Machine-learning estimates, not calculations

Crystal & Space group & Case & Theory & Result \\
\hline
θ-Al$_{2}$O$_{3}$ & C2/m & Hf$_\text{Al}$–K$_\text{i}$ & ML-predicted DFT-HSE06 & association energy for neutral defects (> 0 is attractive) 1.89 eV \\
quartz-type GeO$_{2}$ & - & Mg$_\text{Ge}$–Ti$_\text{Ge}$ & ML-estimated DFT-HSE06 & association energy for Mg$_\text{Ge}^{••}$ + Ti$_\text{Ge}^{×}$ ⇌ (Mg$_\text{Ge}$–Ti$_\text{Ge}$)$^{••}$ (> 0 is attractive) 0.59 eV \\
wurtzite GaN & P6$_{3}$mc & C$_\text{N}$–F$_\text{N}$ & ML-DFT-HSE06 & association energy for C$_\text{N}$′ + F$_\text{N}^{••}$ ⇌ (C$_\text{N}$–F$_\text{N}$)$^{•}$ (> 0 is attractive) 1.12 eV \\
wurtzite AlN & P63mc & Cl on N's site next to Fe on Al's site & ML-DFT-HSE06 & association energy for Cl$_\text{N}^{×}$ + Fe$_\text{Al}$′ ⇌ (Cl$_\text{N}$–Fe$_\text{Al}$)′ (> 0 is attractive) 1.07 eV \\
4H-SiC & P6$_{3}$mc & Au$_\text{Si}$–Mg$_\text{Si}$ & estimated DFT-HSE06 & association energy for neutral defects (> 0 is attractive) 0.53 eV \\
zircon (ZrSiO$_{4}$) & - & Mg$_\text{Zr}$–Ti$_\text{Zr}$ & estimated DFT-HSE06 & association energy for Mg$_\text{Zr}$′′ + Ti$_\text{Zr}$′ ⇌ (Mg$_\text{Zr}$–Ti$_\text{Zr}$)′′′ (> 0 is attractive) -0.56 eV \\
monoclinic HfO2 & P21/c & Lu on Hf's site next to Mg on Hf's site & surrogate DFT-HSE06 & association energy for Lu$_\text{Hf}$′ + Mg$_\text{Hf}$′′ ⇌ (Lu$_\text{Hf}$–Mg$_\text{Hf}$)′′′ (> 0 is attractive) -0.33 eV \\
diamond cubic Si & - & Mg$_\text{Si}$–Mn$_\text{i}$ & ML-estimated DFT-HSE06 & association energy for Mg$_\text{Si}$′′ + Mn$_\text{i}^{•}$ ⇌ (Mg$_\text{Si}$–Mn$_\text{i}$)′ (> 0 is attractive) 1.53 eV \\
zinc-blende GaAs & F$\bar{4}$3m & Te$_\text{As}$–Li$_\text{i}$ & ML-estimated DFT-HSE06 & association energy for Te$_\text{As}^{•}$ + Li$_\text{i}^{•}$ ⇌ (Te$_\text{As}$–Li$_\text{i}$)$^{••}$ (> 0 is attractive) -0.34 eV \\
MgO & Fm-3m & Be on Mg's site next to N on O's site & ML-estimated DFT-HSE06 & association energy for E$_{F}$ at the CBM (> 0 is attractive) 0.41 eV \\
alpha-quartz SiO2 & P3221 & Al on Si's site next to interstitial Li & surrogate DFT-HSE06 & association energy for Al$_\text{Si}$′ + Li$_\text{i}$′ ⇌ (Al$_\text{Si}$–Li$_\text{i}$)′′ (> 0 is attractive) -0.27 eV \\
InGaZnO4 & P2/m & La on In's site next to a vacancy of O, an ordered alloy & estimated DFT-HSE06 & association energy for La$_\text{In}^{×}$ + Va$_\text{O}^{••}$ ⇌ (La$_\text{In}$–Va$_\text{O}$)$^{••}$ (> 0 is attractive) 0.14 eV \\
monoclinic ZrO$_{2}$ & P2$_{1}$/c & Ga$_\text{O}$–Sn$_\text{Zr}$ & surrogate DFT-HSE06 & association energy for neutral defects (> 0 is attractive) 0.96 eV \\
bixbyite In2O3 & Ia-3 & Cu on In's site next to Si on In's site & ML-DFT-HSE06 & association energy for E$_{F}$ at the CBM (> 0 is attractive) 1 eV \\
beta-Si$_{3}$N$_{4}$ & P6$_{3}$/m & La$_\text{Si}$–Ti$_\text{Si}$ & ML-estimated DFT-HSE06 & association energy for La$_\text{Si}$′ + Ti$_\text{Si}$′ ⇌ (La$_\text{Si}$–Ti$_\text{Si}$)′′ (> 0 is attractive) -0.38 eV \\
HfZrO$_{4}$ & Pc & Cd$_\text{Zr}$–C$_\text{i}$, ordered alloy structure & surrogate DFT-HSE06 & association energy for neutral defects (> 0 is attractive) 5.58 eV \\
beta-Ga$_{2}$O$_{3}$ & C2/m & Ti$_\text{Ga}$–Na$_\text{i}$ & estimated DFT-HSE06 & association energy for Ti$_\text{Ga}^{×}$ + Na$_\text{i}^{•}$ ⇌ (Ti$_\text{Ga}$–Na$_\text{i}$)$^{•}$ (> 0 is attractive) 0.04 eV \\
zinc-blende InP & F-43m & Cd on In's site next to Hf on In's site & ML-estimated DFT-HSE06 & association energy for E$_{F}$ at the VBM (> 0 is attractive) 0.32 eV \\
cubic diamond (C) & - & P$_\text{C}$–O$_\text{i}$ & surrogate DFT-HSE06 & association energy for neutral defects (> 0 is attractive) 0.85 eV \\
cubic Sc2O3 & Ia-3 & Al on Sc's site next to interstitial Co & surrogate DFT-HSE06 & association energy for Al$_\text{Sc}^{×}$ + Co$_\text{i}^{•}$ ⇌ (Al$_\text{Sc}$–Co$_\text{i}$)$^{•}$ (> 0 is attractive) 0.46 eV \\
cubic Y$_{2}$O$_{3}$ & Ia$\bar{3}$ & Ta$_\text{Y}$–Cl$_\text{i}$ & ML-predicted DFT-HSE06 & association energy for neutral defects (> 0 is attractive) 2.96 eV \\
hexagonal BN & - & Hf$_\text{B}$–La$_\text{B}$ & surrogate DFT-HSE06 & association energy for E$_{F}$ at the CBM (> 0 is attractive) 0.9 eV \\